Approximate values: calculated results with some random noise added.

At the approximate HSE06 hybrid DFT level, the association energy (neutral pair from neutral constituents, energy cost of separating the pair) for a complex of a silicon-for-indium substitution and a hafnium-for-indium substitution in cubic indium(III) oxide is about -0.51 eV.
Based on approximate HSE06 hybrid DFT, the association energy (neutral pair from neutral constituents, energy cost of separating the pair) for Cu on Ga's site next to Mg on Ga's site in zinc-blende GaAs (F-43m) is estimated at about 0.6 eV.
The approximate HSE06 hybrid DFT number for the association energy (neutral pair from neutral constituents, energy cost of separating the pair) of a complex of the zinc vacancy and a nitrogen-for-oxygen substitution in monoclinic InGaZnO$_4$ (IGZO) (P2/m, chemically ordered alloy) (remark: the host may rearrange around N_O–v_Zn(0); N_O–v_Zn can rearrange into a lower defect; the host may rearrange around v_Zn(0)) is 2.2 eV.
Property: association energy (neutral pair from neutral constituents, energy cost of separating the pair); system: a complex of a hafnium-for-aluminum substitution and a beryllium-for-aluminum substitution in 2H-aluminum nitride; approximate HSE06 hybrid DFT value: about 4.8 eV.
Note on a complex of a silicon-for-hafnium substitution and a nitrogen-for-oxygen substitution in orthorhombic HfO$_2$ (hafnia) (Pca2$_1$): association energy (neutral pair from neutral constituents, energy cost of separating the pair) with approximate HSE06 hybrid DFT is about 0.9 eV.
Evaluating the association energy (neutral pair from neutral constituents, energy cost of separating the pair) for a complex of a fluorine-for-oxygen substitution and a chlorine-for-oxygen substitution in monoclinic zirconium dioxide (P2$_1$/c) with approximate HSE06 hybrid DFT gives 0.75 eV.
